This document contains no calculations or measurements, only machine-learned estimates of what each named method would give. Some random noise has been added.

Based on ML-predicted HSE06, the pair binding energy (neutral charge states, negative if unbound) for the first-neighbour pair formed by a single vanadium interstitial and the Br-on-O substitution in bixbyite In2O3 is estimated at -0.8 eV.
Result for the nearest-neighbour pair of the Cd-on-Ga substitution and O on the Sb sublattice in zinc-blende GaSb, ML-predicted HSE06 level, pair binding energy (neutral charge states, negative if unbound): 1.1 eV.
What does ML-predicted HSE06 give for the neutral complex binding energy of an extra Co atom between lattice sites with the Au interstitial as its nearest neighbour in Sc2O3 (Ia-3)? 3.75 eV.
Result for GaN (P63mc) with one Y atom in place of a host Ga atom sitting right next to Si on the N sublattice (remark: all defects neutral), ML-predicted HSE06 level, defect-pair binding energy: 0.1 eV.
Turning to Sb substituting for O next to P substituting for O in quartz-type GeO2 (remark: all defects neutral), the ML-predicted HSE06 binding energy amounts to 0.4 eV.
